Estimates for ideal, clean interfaces

## Fd-3m MgCu2(110) on P4/mbm Nb3Si2(110)
estimated r2SCAN+rVV10 results
work of separation: 3.74 J/m²